SrAgLaS3 [C2/m] | ML-r2SCAN | ion-clamped dielectric constant: 6.02
Ba3S2Se [P-3m1] | ML-r2SCAN | high-frequency dielectric constant ε∞ (r2SCAN): 4.53
Ba3CdO9Pu2 [P321] | ML-r²SCAN+U and HSE06 | ion-clamped dielectric constant: 4.36
BaCa3Cu2O6 [P-62c] | ML-r²SCAN and HSE06 | ion-clamped dielectric constant: 4.04
F12RaSb2 [P1] | ML-r²SCAN and r²SCAN+rVV10 | ion-clamped dielectric constant: 2.13
Mo2(AsO4)Br [P21/c] | ML-HSE06 | ion-clamped dielectric constant: 4.98
Pd2VO6 [P42/mnm] | ML-r2SCAN | ion-clamped dielectric constant: 16.7
Cd2O6PtTi [Pna21] | ML-r2SCAN | ion-clamped dielectric constant: 6.77